crystal, space group, theory, remark, top optical phonon [cm-1]
Ba(BrO3)2·H2O, C2/c, ML-r²SCAN, without LO-TO splitting, 3709
As1 In3 S1 Te3 Zn1, "P1, no. 1", ML-r2SCAN+rVV10, without LO-TO splitting, 304